Estimated by a model fitted to DFT

Q: What does surrogate r2SCAN+rVV10 give for the hexagonal YSi$_{2}$ (10-10)/monoclinic Ni$_{5}$Ge$_{3}$ (100) interface?
A: The work of separation is 3.4 J/m².

Task: estimate the surrogate r2SCAN+rVV10 result for the pyrochlore Bi$_{2}$Ir$_{2}$O$_{7}$ (100)/cubic K$_{2}$Se (110) interface (remark: this method failed a lab check: work of separation).
Answer: work of separation 1.1 J/m²

Q: What does surrogate r2SCAN+rVV10 give for Pm-3n V3Sb(110) on R-3m RbDyO2(10-14) (remark: this method failed a lab check: work of separation)?
A: The work of separation is 2 J/m².

Q: What does surrogate r2SCAN+rVV10 give for the hexagonal Ta$_{5}$N$_{6}$ (0001)/TaN (11-20) [P-6m2] interface?
A: The work of separation is 3.1 J/m².

Task: estimate the surrogate r2SCAN+rVV10 result for the MAX-phase V$_{2}$GaC (0001)/orthorhombic YSi (010) interface.
Answer: work of separation 2.8 J/m²

Q: What does surrogate r2SCAN+rVV10 give for the face-centered cubic Al (110)/L12 VRh$_{3}$ (110) interface?
A: The work of separation is 5.5 J/m².

Q: What does surrogate r2SCAN+rVV10 give for the bcc Cr (100)/cubic KNiF$_{3}$ (100) interface (remark: this method failed a lab check: work of separation)?
A: The work of separation is 1 J/m².

Task: estimate the surrogate r2SCAN+rVV10 result for the tetragonal Nb$_{5}$Se$_{4}$ (110)/cubic YZn (110) interface.
Answer: work of separation 1.8 J/m²

Q: What does surrogate r2SCAN+rVV10 give for the hexagonal Zr$_{5}$Si$_{3}$ (10-10)/tetragonal BaTiO$_{3}$ (110) interface (remark: this method failed a lab check: work of separation)?
A: The work of separation is 2.5 J/m².

Task: estimate the surrogate r2SCAN+rVV10 result for P63/mmc Ti(0001) on P-3m1 Sc2C(01-11).
Answer: work of separation 3.1 J/m²

Task: estimate the surrogate r2SCAN+rVV10 result for the B2 YbIn (100)/sulvanite-type Cu$_{3}$TaTe$_{4}$ (100) interface (remark: this method failed a lab check: work of separation).
Answer: work of separation 1.5 J/m²

Q: What does surrogate r2SCAN+rVV10 give for the NaCl-type InTe (111)/cubic LaRu$_{2}$ (100) interface?
A: The work of separation is 2.3 J/m².

Q: What does surrogate r2SCAN+rVV10 give for the cubic ZrMo$_{2}$ (111)/hexagonal Ta$_{2}$GaC (0001) interface?
A: The work of separation is 6.2 J/m².

Q: What does surrogate r2SCAN+rVV10 give for P63/mmc Li3As(10-10) on R-3c Fe2O3(0001)?
A: The work of separation is 2.2 J/m².

Q: What does surrogate r2SCAN+rVV10 give for the face-centered cubic Pb (100)/PbFCl-type LaSF (101) interface (remark: this method failed a lab check: work of separation)?
A: The work of separation is 0.5 J/m².

Q: What does surrogate r2SCAN+rVV10 give for the cubic NaBr (100)/cubic TiCoSb (100) interface?
A: The work of separation is 0.8 J/m².

Q: What does surrogate r2SCAN+rVV10 give for the cubic Mg$_{3}$P$_{2}$ (110)/cubic perovskite RbGeI$_{3}$ (110) interface?
A: The work of separation is 0.7 J/m².

Task: estimate the surrogate r2SCAN+rVV10 result for P63/mmc Dy(0001) on R-3m RbHoS2(10-11) (remark: this method failed a lab check: work of separation).
Answer: work of separation 1.3 J/m²

Task: estimate the surrogate r2SCAN+rVV10 result for the monoclinic Sr$_{2}$Ru$_{3}$O$_{10}$ (10-1)/orthorhombic Cs$_{2}$S$_{3}$ (010) interface (remark: this method failed a lab check: work of separation).
Answer: work of separation 0.6 J/m²

Task: estimate the surrogate r2SCAN+rVV10 result for the hexagonal Ru$_{7}$B$_{3}$ (10-10)/trigonal Li$_{2}$ZrF$_{6}$ (10-10) interface (remark: this method failed a lab check: work of separation).
Answer: work of separation 0.6 J/m²

Task: estimate the surrogate r2SCAN+rVV10 result for the hexagonal Ru (10-10)/orthorhombic SrSn (010) interface.
Answer: work of separation 2.1 J/m²

Task: estimate the surrogate r2SCAN+rVV10 result for Fm-3m CoSi2(111) on P42/nmc ZrO2(101) (remark: this method failed a lab check: work of separation).
Answer: work of separation 1.8 J/m²

Task: estimate the surrogate r2SCAN+rVV10 result for the orthorhombic YF$_{3}$ (010)/monoclinic BiSe$_{2}$ (100) interface.
Answer: work of separation 0.2 J/m²

Q: What does surrogate r2SCAN+rVV10 give for Fddd Sc2S3(001) on F-43m AlSb(110)?
A: The work of separation is 0.6 J/m².